amorphous Al55Hf45 oxide by ML-r2SCAN+rVV10 (remark: a learned potential made the glass) => elastic modulus 156 GPa
a-Fe0.72Co0.16B0.08Mo0.04 by ML-r²SCAN (remark: a learned potential made the glass; the modulus is about 15% above a fully relaxed glass's) => elastic modulus 156 GPa
melt-quenched amorphous K0.87Si0.13O0.7 by ML-r2SCAN+rVV10 (remark: a learned potential made the glass) => elastic modulus 27.0 GPa
melt-quenched amorphous Ge0.43Ta0.42Y0.15O2.13 by ML-r2SCAN+rVV10 (remark: a learned potential made the glass) => elastic modulus 78 GPa
melt-quenched amorphous Si0.38Se0.36Te0.16As0.1 by ML-r2SCAN+rVV10 (remark: a learned potential made the glass) => elastic modulus 21.1 GPa
melt-quenched amorphous La0.44Si0.38Zr0.18O1.78 by ML-r2SCAN+rVV10 (remark: a learned potential made the glass) => elastic modulus 84 GPa
melt-quenched amorphous boron aluminum magnesium zirconium oxynitride (Al/(B+Al+Mg+Zr) = 0.18, Mg/(B+Al+Mg+Zr) = 0.09, Zr/(B+Al+Mg+Zr) = 0.03, N/(N+O) = 0.25) by ML-r2SCAN+rVV10 (remark: a learned potential made the glass) => elastic modulus 77 GPa
melt-quenched amorphous Ti0.43Zr0.36Nb0.21O2.1 by ML-r2SCAN+rVV10 (remark: a learned potential made the glass) => elastic modulus 118 GPa
amorphous Si87N7Y6 oxide by ML-r2SCAN+rVV10 (remark: a learned potential made the glass) => elastic modulus 70 GPa
amorphous Mg51C30Si19 oxynitride with 50% N by ML-r2SCAN+rVV10 (remark: a learned potential made the glass) => elastic modulus 124 GPa
melt-quenched amorphous silicon germanium oxynitride (Ge/(Si+Ge) = 0.36, N/(N+O) = 0.14) by ML-r2SCAN+rVV10 (remark: a learned potential made the glass) => elastic modulus 74 GPa
amorphous Sb35Ge12S47Te6 by ML-r2SCAN+rVV10 (remark: a learned potential made the glass) => elastic modulus 21.4 GPa
melt-quenched amorphous silicon barium boron oxynitride (Ba/(Si+Ba+B) = 0.1, B/(Si+Ba+B) = 0.08, N/(N+O) = 0.46) by ML-r2SCAN+rVV10 (remark: a learned potential made the glass) => elastic modulus 111 GPa
melt-quenched amorphous silicon zirconium oxynitride (Zr/(Si+Zr) = 0.05, N/(N+O) = 0.1) by ML-r2SCAN+rVV10 (remark: a learned potential made the glass) => elastic modulus 82 GPa
melt-quenched amorphous Si0.87Nb0.13O2.06 by ML-r2SCAN+rVV10 (remark: a learned potential made the glass) => elastic modulus 62 GPa
amorphous Ge77Si8Zr8Ga7 oxide by ML-r2SCAN+rVV10 (remark: a learned potential made the glass) => elastic modulus 49.6 GPa
amorphous N7S64Nb29 by ML-r2SCAN+rVV10 (remark: a learned potential made the glass) => elastic modulus 37.9 GPa
melt-quenched amorphous S0.49Sb0.22Te0.16Ge0.13 by ML-r2SCAN+rVV10 (remark: a learned potential made the glass) => elastic modulus 18.3 GPa
melt-quenched amorphous W0.48Ta0.48Pb0.04O2.68 by ML-r2SCAN+rVV10 (remark: a learned potential made the glass) => elastic modulus 52.2 GPa
melt-quenched amorphous Te0.48Al0.44Se0.08 by ML-r2SCAN+rVV10 (remark: a learned potential made the glass) => elastic modulus 33.8 GPa
melt-quenched amorphous silicon tantalum strontium oxynitride (Ta/(Si+Ta+Sr) = 0.11, Sr/(Si+Ta+Sr) = 0.04, N/(N+O) = 0.4) by ML-r2SCAN+rVV10 (remark: a learned potential made the glass) => elastic modulus 126 GPa
melt-quenched amorphous ZnInGaOx (Zn:In:Ga = 75:20:5) by ML-r2SCAN+rVV10 (remark: a learned potential made the glass) => elastic modulus 95 GPa
amorphous La59V41 oxide by ML-r2SCAN+rVV10 (remark: a learned potential made the glass) => elastic modulus 73 GPa
amorphous Ta57Y43 oxide by ML-r2SCAN+rVV10 (remark: a learned potential made the glass) => elastic modulus 103 GPa
amorphous Ge57Te43 oxide by ML-r2SCAN+rVV10 (remark: a learned potential made the glass) => elastic modulus 50.6 GPa
melt-quenched amorphous Te0.74Sb0.15As0.06Se0.05 by ML-r2SCAN+rVV10 (remark: a learned potential made the glass) => elastic modulus 19.9 GPa
melt-quenched amorphous Hf0.71La0.16Ti0.13O1.92 by ML-r2SCAN+rVV10 (remark: a learned potential made the glass) => elastic modulus 130 GPa
melt-quenched amorphous B0.6Al0.29Ti0.11O1.55 by ML-r2SCAN+rVV10 (remark: a learned potential made the glass) => elastic modulus 64 GPa
melt-quenched amorphous hafnium yttrium oxynitride (Y/(Hf+Y) = 0.36, N/(N+O) = 0.24) by ML-r2SCAN+rVV10 (remark: a learned potential made the glass) => elastic modulus 137 GPa
melt-quenched amorphous silicon magnesium oxynitride (Mg/(Si+Mg) = 0.23, N/(N+O) = 0.13) by ML-r2SCAN+rVV10 (remark: a learned potential made the glass) => elastic modulus 95 GPa
melt-quenched amorphous Hf0.51Nb0.49O2.24 by ML-r2SCAN+rVV10 (remark: a learned potential made the glass) => elastic modulus 105 GPa
melt-quenched amorphous Fe0.54B0.33C0.09Ta0.04 by ML-r²SCAN (remark: a learned potential made the glass; the modulus is about 15% above a fully relaxed glass's) => elastic modulus 223 GPa